Estimated by a model fitted to DFT

| formula | theory | remark | result |
|---|---|---|---|
| LaCd(110)/NbPd3(112) interface | surrogate r2SCAN+rVV10 | - | interface separation energy 3 J m⁻² |
| tetragonal MoO2(001)/monoclinic BiVO4(010) interface | surrogate r2SCAN+rVV10 | this method failed a lab check: work of separation | interface separation energy 2.16 J m⁻² |
| Ta2AlC(0001)/Sn(100) interface | surrogate r2SCAN+rVV10 | - | interface separation energy 3.28 J m⁻² |
| Fm-3m Ag(110) on Fddd Ag2SeO4(111) | surrogate r2SCAN+rVV10 | this method failed a lab check: work of separation | interface separation energy 1.33 J m⁻² |
| Rh(111) bonded to M′-fergusonite-structured YTaO4(010) | surrogate r2SCAN+rVV10 | this method failed a lab check: a work of adhesion's change between two substrates | work of interfacial separation per unit area 0.96 J m⁻² |
| HfSiO4(110)/CaO2(001) interface | surrogate r2SCAN+rVV10 | - | interface separation energy 0.57 J m⁻² |
| Pt2Si(100)/ErMg(100) interface | surrogate r2SCAN+rVV10 | - | interface separation energy 3.77 J m⁻² |
| BaMg2P2(0001)/rhombohedral Ga2O3(0001) interface | surrogate r2SCAN+rVV10 | - | interface separation energy 1.88 J m⁻² |
| Fm-3m Rh(100) on P63/mmc Na3Sb(0001) | surrogate r2SCAN+rVV10 | this method failed a lab check: work of separation | interface separation energy 1.66 J m⁻² |
| Al(100)/LaCuO3(01-12) interface | surrogate r2SCAN+rVV10 | - | interface separation energy 7.21 J m⁻² |
| Pt(001) bonded to B-ended rhombohedral MoB2-structured MoB2(0001) | surrogate r2SCAN+rVV10 | this method has passed no lab check, and failed one on pairs that react | work of interfacial separation per unit area 4.61 J m⁻² |
| Ti5Si3(10-10)/Si3Ge(110) [diamond structure (100)] interface | surrogate r2SCAN+rVV10 | this method failed a lab check: work of separation | interface separation energy 3.57 J m⁻² |